Surrogate-model predictions for real and hypothetical materials (not first-principles results).

Compound; Method; Remark; Result
KTa0.75Nb0.25O3–KNbO3 heterointerface on a (001) PrScO3 substrate; an ML model of a dielectric-dependent hybrid + SOC; this method failed a lab check; conduction band step from KTa0.75Nb0.25O3 to KNbO3 -0.42 eV
β-AlGaO3–β-(Al0.75Ga0.25)2O3 heterointerface on a (010) β-Ga2O3 substrate; an ML model of a dielectric-dependent hybrid + SOC; this method failed a lab check; conduction band step from β-AlGaO3 to β-Al1.5Ga0.5O3 0.38 eV
SrZr0.5Sn0.5O3–AgTaO3 heterointerface on a (001) KNbO3 substrate; an ML model of a dielectric-dependent hybrid + SOC; this method failed a lab check; conduction band step from SrZr0.5Sn0.5O3 to AgTaO3 -2.39 eV
CaTiO3/AgNbO3 on La0.5Bi0.5ScO3(001); an ML model of a dielectric-dependent hybrid + SOC; this method failed a lab check; conduction band step from CaTiO3 to AgNbO3 -0.73 eV
La0.5Bi0.5Al0.25Sc0.75O3–NaSbO3 heterointerface on a (001) Sr0.5Ca0.5TiO3 substrate; an ML model of a dielectric-dependent hybrid + SOC; this method failed a lab check; conduction band step from La0.5Bi0.5Al0.25Sc0.75O3 to NaSbO3 -1.76 eV
SrTiO3–BiGaO3 heterointerface on a (001) La0.5Bi0.5ScO3 substrate; an ML model of a dielectric-dependent hybrid + SOC; this method failed a lab check; conduction band step from SrTiO3 to BiGaO3 0.32 eV
β-Al0.25In0.25Ga1.5O3/β-Al0.5In0.5GaO3 on β-In0.5Ga1.5O3(010); an ML model of a dielectric-dependent hybrid + SOC; this method failed a lab check; conduction band step from β-Al0.25In0.25Ga1.5O3 to β-Al0.5In0.5GaO3 0.00 eV
BaTiO3–PbZr0.75Sn0.25O3 heterointerface on a (001) AlLuO3 substrate; an ML model of a dielectric-dependent hybrid + SOC; this method failed a lab check; conduction band step from BaTiO3 to PbZr0.75Sn0.25O3 0.35 eV
PbHf0.75Sn0.25O3–Ca0.5Pb0.5SnO3 heterointerface on a (001) PbHfO3 substrate; an ML model of a dielectric-dependent hybrid + SOC; this method failed a lab check; conduction band step from PbHf0.75Sn0.25O3 to Ca0.5Pb0.5SnO3 -0.48 eV
LaAl0.25In0.75O3/Ba0.5Sr0.5TiO3 on CaZrO3(001); an ML model of a dielectric-dependent hybrid + SOC; this method failed a lab check; conduction band step from LaAl0.25In0.75O3 to Ba0.5Sr0.5TiO3 -2.03 eV
BaSnO3–Ba0.5Pb0.5TiO3 heterointerface on a (001) YInO3 substrate; an ML model of a dielectric-dependent hybrid + SOC; this method failed a lab check; conduction band step from BaSnO3 to Ba0.5Pb0.5TiO3 0.44 eV
SrTiO3–PbSnO3 heterointerface on a (001) KNbO3 substrate; an ML model of a dielectric-dependent hybrid + SOC; this method failed a lab check; conduction band step from SrTiO3 to PbSnO3 0.05 eV